orthorhombic Sn$_4$AlRb$_3$ [Pmmn]
functional: ML-r²SCAN
m$_h$* (∥ c): 0.69 m0

BiAsO3 [Pnma]
functional: ML-r²SCAN
m$_h$* (∥ c): 1.82 m0

Ti2Rh2GaBi [I-42d]
functional: ML-r²SCAN
m$_h$* (∥ c): 1.47 m0

trigonal U$_2$ScFr$_3$O$_9$ [P$\bar{3}$m1]
functional: ML-r²SCAN
m$_h$* (∥ c): 2.19 m0

monoclinic OsGd$_4$Br$_4$ [C2/c]
functional: ML-r²SCAN+rVV10
m$_h$* (∥ c): 1.29 m0

triclinic GaTaSr$_2$Ba$_2$O$_8$ [P$\bar{1}$]
functional: ML-r²SCAN
m$_h$* (∥ c): 3.1 m0

Na2GeCl4 [Pbam]
functional: ML-r²SCAN+rVV10
m$_h$* (∥ c): 1.42 m0

rhombohedral CaMgCl$_4$ [R$\bar{3}$m]
functional: ML-r²SCAN+rVV10
m$_h$* (∥ c): 1.29 m0

La4Bi2Se3O6 [P-1]
functional: ML-r²SCAN
m$_h$* (∥ c): 2.55 m0

NaMgSbTe3 [P-1]
functional: ML-r²SCAN+rVV10
m$_h$* (∥ c): 1.03 m0

monoclinic ordered Bi$_2$Te$_{0.5}$S$_{2.5}$ [P2$_1$/m]
functional: ML-r²SCAN+rVV10
m$_h$* (∥ c): 1.43 m0

rhombohedral ordered Al$_{0.25}$Ga$_{1.75}$SiO$_5$ [R$\bar{3}$m]
functional: ML-r²SCAN+U
m$_h$* (∥ c): 7.6 m0

triclinic GaGe$_{11}$F$_{24}$ [P1]
functional: ML-r²SCAN
m$_h$* (∥ c): 6.2 m0

tetragonal AlHg$_2$LiS$_4$ [I$\bar{4}$2m]
functional: ML-r²SCAN
m$_h$* (∥ c): 0.98 m0

rhombohedral CeNa$_2$Te$_3$O$_{12}$ [R$\bar{3}$m]
functional: ML-r²SCAN
m$_h$* (∥ c): 2.94 m0

tetragonal MnMg$_4$Te$_2$S$_2$O$_8$ [I4$_1$/amd]
functional: ML-r²SCAN
m$_h$* (∥ c): 11.9 m0

monoclinic Nb$_3$HfSiO$_3$F$_{17}$ [Cc]
functional: ML-r²SCAN+rVV10
m$_h$* (∥ c): 10.7 m0

tetragonal CdCs$_2$Br$_2$Cl$_2$ [I4/mmm]
functional: ML-r²SCAN+rVV10
m$_h$* (∥ c): 6.5 m0

LiCdAgI2Cl5 [Pc]
functional: ML-r²SCAN+rVV10
m$_h$* (∥ c): 2.61 m0

rhombohedral ordered Ca$_3$As$_{0.5}$P$_{1.5}$ [R3]
functional: ML-r²SCAN+rVV10
m$_h$* (∥ c): 3.0 m0

tetragonal Eu$_2$GeWO$_8$ [I$\bar{4}$]
functional: ML-r²SCAN
m$_h$* (∥ c): 15.1 m0

trigonal SrYCuTe3 [P-3m1]
functional: ML-r²SCAN+rVV10
m$_h$* (∥ c): 0.86 m0

K2AgAsCl6 [R-3]
functional: ML-r²SCAN+rVV10
m$_h$* (∥ c): 0.54 m0

monoclinic ScKSiN$_2$O$_5$ [Cc]
functional: ML-r²SCAN
m$_h$* (∥ c): 2.92 m0

orthorhombic SnLa$_2$B$_2$O$_8$ [Pbcn]
functional: ML-r²SCAN
m$_h$* (∥ c): 5.9 m0

orthorhombic HgCu$_2$Hf$_2$Na$_2$Cs$_4$S$_{10}$ [Fddd]
functional: ML-r²SCAN+rVV10
m$_h$* (∥ c): 9.7 m0

orthorhombic Mg$_3$Ge$_2$Pb$_9$O$_{14}$ [Pmmn]
functional: ML-r²SCAN
m$_h$* (∥ c): 1.64 m0

trigonal Mo$_2$InCsO$_8$ [P$\bar{3}$m1]
functional: ML-r²SCAN
m$_h$* (∥ c): 6.8 m0

trigonal WPaSbO$_6$ [P$\bar{3}$1c]
functional: ML-r²SCAN
m$_h$* (∥ c): 1.72 m0

monoclinic potassium copper phosphate [P2$_1$/c]
functional: ML-r²SCAN
m$_h$* (∥ c): 10.8 m0

rhombohedral SnSc$_2$MnO$_6$ [R$\bar{3}$]
functional: ML-r²SCAN+U
m$_h$* (∥ c): 6.5 m0

orthorhombic K$_4$P$_{21}$I [Cmcm]
functional: ML-r²SCAN+rVV10
m$_h$* (∥ c): 1.23 m0